{"formula": "tetragonal HfNb2O7", "sg": "I-4", "xc": "ML-DFT-HSE06", "estimated smallest direct band-gap energy Eg,dir [eV]": 4.60}
{"formula": "MgMnAl4Se8", "sg": "R3", "xc": "ML-DFT-HSE06", "estimated smallest direct band-gap energy Eg,dir [eV]": 3.37}
{"formula": "monoclinic La2AlN3", "sg": "C2/c", "xc": "ML-r²SCANh", "estimated smallest direct band-gap energy Eg,dir [eV]": 2.77}
{"formula": "monoclinic CsRb5At6", "sg": "C2/m", "xc": "ML-r²SCAN+rVV10", "estimated smallest direct band-gap energy Eg,dir [eV]": 3.59}
{"formula": "monoclinic Au2HfTeSe2", "sg": "C2/m", "xc": "ML-DFT-r2SCAN", "estimated smallest direct band-gap energy Eg,dir [eV]": 0.58}
{"formula": "monoclinic HPt2Se6", "sg": "C2/m", "xc": "ML-DFT-HSE06", "estimated smallest direct band-gap energy Eg,dir [eV]": 0.86}
{"formula": "rhombohedral Mg2CoAl5Te5S6", "sg": "R-3m", "xc": "ML-HSE06+D3", "estimated smallest direct band-gap energy Eg,dir [eV]": 1.90}
{"formula": "monoclinic Li2Nd2Ga2SnS9", "sg": "P2_1", "xc": "ML-r²SCAN+rVV10", "remark": "4f levels left out", "estimated smallest direct band-gap energy Eg,dir [eV]": 2.25}
{"formula": "orthorhombic Si2SbO2F8", "sg": "Amm2", "xc": "ML-DFT-HSE06", "estimated smallest direct band-gap energy Eg,dir [eV]": 2.68}
{"formula": "tetragonal CsMg4SbAs2", "sg": "P4/mmm", "xc": "ML-r²SCAN+rVV10", "estimated smallest direct band-gap energy Eg,dir [eV]": 1.38}
{"formula": "orthorhombic BaV2O6", "sg": "Pmc2_1", "xc": "ML-DFT-r2SCAN", "estimated smallest direct band-gap energy Eg,dir [eV]": 2.76}
{"formula": "Sn6ScAl(BO3)6", "sg": "R-3", "xc": "ML-r²SCAN0", "estimated smallest direct band-gap energy Eg,dir [eV]": 5.08}
{"formula": "hexagonal VNbS3", "sg": "P6_322", "xc": "ML-DFT-r2SCAN", "estimated smallest direct band-gap energy Eg,dir [eV]": 0.29}
{"formula": "orthorhombic Cu4HfO4", "sg": "Pcca", "xc": "ML-DFT-r2SCAN", "estimated smallest direct band-gap energy Eg,dir [eV]": 1.28}
{"formula": "Li5Mn7O16", "sg": "Pnnm", "xc": "ML-DFT-HSE06", "estimated smallest direct band-gap energy Eg,dir [eV]": 2.16}
{"formula": "Be4CaO5", "sg": "I4/m", "xc": "ML-DFT-r2SCAN", "estimated smallest direct band-gap energy Eg,dir [eV]": 5.89}
{"formula": "triclinic Ra2BaCu2HgO6", "sg": "P-1", "xc": "ML-DFT-r2SCAN", "estimated smallest direct band-gap energy Eg,dir [eV]": 0.99}
{"formula": "β-Cs2I4O11", "xc": "ML-r²SCAN+U", "estimated smallest direct band-gap energy Eg,dir [eV]": 3.56}
{"formula": "orthorhombic SrZnSnO4", "sg": "Imma", "xc": "ML-DFT-HSE06", "estimated smallest direct band-gap energy Eg,dir [eV]": 3.32}
{"formula": "orthorhombic Cd2ZnTe2Se", "sg": "Pnma", "xc": "ML-DFT-HSE06", "estimated smallest direct band-gap energy Eg,dir [eV]": 1.76}
{"formula": "orthorhombic AlInSe2O", "sg": "Immm", "xc": "ML-DFT-HSE06", "estimated smallest direct band-gap energy Eg,dir [eV]": 1.69}
{"formula": "triclinic ordered InTe0.5S2.5", "sg": "P1", "xc": "ML-DFT-HSE06", "estimated smallest direct band-gap energy Eg,dir [eV]": 2.66}
{"formula": "trigonal AgIF2", "sg": "P3", "xc": "ML-DFT-HSE06", "estimated smallest direct band-gap energy Eg,dir [eV]": 2.38}
{"formula": "KU2Tl7Bi2O13", "sg": "Pm", "xc": "ML-DFT-HSE06", "estimated smallest direct band-gap energy Eg,dir [eV]": 2.67}